Estimated by a model fitted to DFT

## film of cubic V(110) on tetragonal Mo₃B₂(100)
surrogate r²SCAN+rVV10 results
work of separation: 5.41 J/m²

## Ag(111) on LiTaO3(11−20) (lithium niobate structure)
surrogate r²SCAN+rVV10 results
remark: this method failed a lab check: a work of adhesion's change between two substrates
work of separation: 0.68 J/m²

## film of cubic AuZn(110) on cubic ScNiSb(110)
surrogate r²SCAN+rVV10 results
remark: this method failed a lab check: work of separation
work of separation: 2.06 J/m²

## P63/m Nb3Se4(11-20) on R-3m RbDyO2(0001)
surrogate r²SCAN+rVV10 results
remark: this method failed a lab check: work of separation
work of separation: 0.52 J/m²

## film of rhombohedral LiPb(01-12) on hexagonal MoTe₂(0001)
surrogate r²SCAN+rVV10 results
remark: this method failed a lab check: work of separation
work of separation: 0.44 J/m²

## film of hexagonal Ti₃SiC₂(0001) on trigonal Ti₃O(10-11)
surrogate r²SCAN+rVV10 results
work of separation: 4.45 J/m²

## Pm-3m YPd3(100) on Fd-3m LuRh2(110)
surrogate r²SCAN+rVV10 results
work of separation: 3.66 J/m²

## film of TaN(10-10) [P-62m] on cubic Sr₃BiN(110)
surrogate r²SCAN+rVV10 results
remark: this method failed a lab check: work of separation
work of separation: 1.96 J/m²